These calculated values have been blurred a little, so none is exact

We ran approximate r2SCAN on vacancy-mediated Ta diffusion in TiSi2 (Fddd) (C54, on Ti's site, paired with a vacancy of Ti) and found that its rate-limiting migration barrier (in all three dimensions) is 4.93 eV.

We ran approximate r2SCAN on N_int carrying total charge +3 in SnO2 (P42/mnm) (rutile) and found that its activation energy for migration (along [0 0 1]) is 0.47 eV.